ML-DFT (r2SCAN) predicts that the (0001) surface plane of Am3O3S (No. 148) has a specific surface energy of 0.86 J/m^2.